# Machine-learning estimates

With ML-DFT-r2SCAN, we obtain for the (111) VPd<sub>12</sub>Pt<sub>12</sub>Cu<sub>7</sub> surface (P4/mmm) an adsorption energy of NH3 by r2SCAN of -1.37 eV.

With ML-RPBE, we obtain for the (10-1) Sr<sub>26</sub>La<sub>6</sub>Bi<sub>3</sub>O<sub>38</sub> surface (P-1) an adsorption energy of CO by RPBE of -0.82 eV.

Calculations on the (103) AgSb<sub>3</sub>Te<sub>4</sub> surface (I4/mmm) with ML-BEEF-vdW, on RPBE's structures yield an adsorption energy of OOH by BEEF-vdW of 3.84 eV.

Calculations on the (001) surface of Ca8NiPd2 (Cm) with ML-RPBE yield an adsorption energy of CO by RPBE of -1.04 eV.

With ML-DFT-r2SCAN, we obtain for the (001) Ti<sub>6</sub>Al<sub>2</sub>C surface (P4/mmm) an adsorption energy of F by r2SCAN of -2.71 eV.

Calculations on the (0001) Hf<sub>5</sub>Sn<sub>3</sub>C surface (P6<sub>3</sub>/mcm) with ML-DFT-r2SCAN yield an adsorption energy of F by r2SCAN of -3.13 eV.

Calculations on the (001) YFe<sub>6</sub>Au<sub>6</sub> surface (Immm) with an ML model of the study of adsorption in HSE06 (starting from r²SCAN's structures) yield an adsorption energy of CO by HSE06 of -1.09 eV.

Calculations on the (031) Ge<sub>3</sub>Sn surface (Pmmn) with ML-DFT-r2SCAN yield an adsorption energy of H2O by r2SCAN of -0.60 eV.

With ML-RPBE, we obtain for the (001) KMg<sub>3</sub>Sn<sub>3</sub> surface (P4mm) an adsorption energy of CO by RPBE of -0.09 eV.

Calculations on the (0001) MgHfAs<sub>2</sub> surface (R-3m) with ML-RPBE yield an adsorption energy of OH by RPBE of -0.52 eV.

With ML-RPBE, we obtain for the (103) facet of CoHoLi5 (P4/mmm) an adsorption energy of S by RPBE of -2.97 eV.

Calculations on the (011) Ti<sub>6</sub>Ni<sub>3</sub>Mo<sub>3</sub>C<sub>5</sub> surface (Cmcm) with ML-RPBE yield an adsorption energy of CO by RPBE of -2.13 eV.

Calculations on the (010) BeGa<sub>2</sub>SiAs<sub>4</sub> surface (Pc) with an ML model of the study of adsorption in HSE06+D4 (starting from r²SCAN's structures) yield an adsorption energy of H by HSE06+D4 of 0.42 eV.

Calculations on the (411) face of Ti (titanium) (Im-3m) with ML-BEEF-vdW, on RPBE's structures yield an adsorption energy of H by BEEF-vdW of -0.93 eV.

Calculations on the (101) Ca<sub>5</sub>Li<sub>5</sub>Se<sub>2</sub> surface (C2/m) with ML-RPBE yield an adsorption energy of COOH by RPBE of -2.09 eV.

Calculations on the (001) Fe<sub>3</sub>PtN surface (Cmcm) with ML-DFT-r2SCAN yield an adsorption energy of NH3 by r2SCAN of -1.04 eV.

With ML-RPBE, we obtain for the (111) LaBi<sub>2</sub>CuO<sub>4</sub>I<sub>2</sub> surface (Cccm) an adsorption energy of N by RPBE of 2.10 eV.

Calculations on the (114) Ir<sub>2</sub>PdAl<sub>8</sub> surface (Immm) with ML-RPBE yield an adsorption energy of C by RPBE of 2.58 eV.

Calculations on the (0001) surface of MoP (P-6m2) with an ML model of the study of adsorption in HSE06+D4 (starting from r²SCAN+rVV10's structures) yield an adsorption energy of O by HSE06+D4 of -1.36 eV.

Calculations on the (10-11) SrY<sub>2</sub>Si<sub>9</sub> surface (R-3m) with ML-RPBE yield an adsorption energy of COOH by RPBE of -1.07 eV.

With ML-RPBE, we obtain for the (110) TiScFe<sub>2</sub> surface (Fm-3m) an adsorption energy of CO by RPBE of -2.32 eV.

With ML-DFT-r2SCAN, we obtain for the (100) PdCu<sub>2</sub>Au<sub>2</sub> surface (Cmc2<sub>1</sub>) an adsorption energy of F by r2SCAN of 0.16 eV.

With ML-RPBE, we obtain for the (110) Nb<sub>3</sub>SeS<sub>3</sub> surface (P2<sub>1</sub>/m) an adsorption energy of CH3 by RPBE of 0.77 eV.

Calculations on the (0001) surface of Eu8Al3TeOs12 (R-3m) with ML-DFT-r2SCAN yield an adsorption energy of H2O by r2SCAN of -0.72 eV.